Q: What does an ML model of the study of adsorption in HSE06+D4 (starting from r2SCAN's structures) give for the (2 3 1) face of Mn-Al compound MnAl4 (space group I4/m)?
A: The energy of adsorption of H2O from the D4-corrected HSE06 hybrid functional is -0.55 eV.

Q: What does ML-RPBE give for the (0 3 -1) face of Mg8Sb4As3S18BrO6 (space group P-1)?
A: The ΔE_ads(CH3) at the RPBE level is 0.85 eV.

Task: estimate the ML-RPBE result for the (110) surface of InPO4 (space group Imma).
Answer: oxygen adsorption energy calculated with the RPBE functional 3.55 eV

Task: estimate the ML-RPBE result for the (1 3 1) face of La6N5 (lanthanum nitride) (space group C2/m).
Answer: hydrogen adsorption energy calculated with the RPBE functional -0.65 eV

Task: estimate the ML-RPBE result for the (-1 1 1) face of Mo18N19 (molybdenum nitride) (space group P1).
Answer: ΔE_ads(CO) at the RPBE level -1.42 eV

Q: What does an ML model of the study of adsorption in HSE06 (starting from r2SCAN's structures) give for the (1 1 2) face of In3SbS4 (space group P-4m2)?
A: The adsorption energy E_ads of OH calculated with the HSE06 hybrid functional is 0.45 eV.

Task: estimate the ML-BEEF-vdW, on RPBE's structures result for the (10-11) face of V-Ir compound V6Ir5 (space group P63/mmc).
Answer: BEEF-vdW hydrogen adsorption energy E_ads -0.75 eV

Q: What does ML-RPBE give for the (-111) surface of Al7RhO12 (space group P-1)?
A: The hydrogen adsorption energy calculated with the RPBE functional is -0.61 eV.

Task: estimate the ML-DFT-r2SCAN result for the (10-11) face of Lu-Mg-Fe-Cu compound Lu6Mg4FeCu (space group P3).
Answer: r2SCAN-calculated adsorption energy E_ads for CH3 -0.18 eV

Task: estimate the ML-RPBE result for the (2 0 -1) face of La-Ni-Zn compound La2NiZn3 (space group Cm).
Answer: carbon adsorption energy calculated with the RPBE functional 2.20 eV

Q: What does ML-RPBE give for the (1 0 0) face of Ba2AgGa4Ge3 (barium silver gallium germanide) (space group P-4m2)?
A: The hydrogen adsorption energy calculated with the RPBE functional is -0.09 eV.

Task: estimate the ML model of the study of adsorption in HSE06+D4 (starting from r2SCAN's structures) result for the (0 1 0) face of YCrTa2O8 (yttrium chromium tantalum oxide) (space group Imm2).
Answer: carbon adsorption energy E_ads at the HSE06-D4 level 4.22 eV

Task: estimate the ML-RPBE result for the (1 1 3) face of HgBe2S3 (mercury beryllium sulfide) (space group Fdd2).
Answer: hydrogen adsorption energy calculated with the RPBE functional 1.04 eV

Q: What does an ML model of the study of adsorption in HSE06+D4 (starting from r2SCAN's structures) give for the (101) surface of Mg6Ga6P3Se4N19 (space group P1)?
A: The fluorine adsorption energy E_ads at the HSE06-D4 level is -0.55 eV.

Task: estimate the ML-RPBE result for the (0001) face of Sc-Nb-Ga-Ir compound Sc2Nb7Ga8Ir15 (space group R3m).
Answer: hydrogen adsorption energy calculated with the RPBE functional -0.41 eV

Q: What does ML-DFT-r2SCAN give for the (1 0 0) face of Er-Cu-Ga compound Er3Cu2Ga3 (space group Pmmm)?
A: The hydrogen adsorption energy calculated with the r²SCAN functional is -0.88 eV.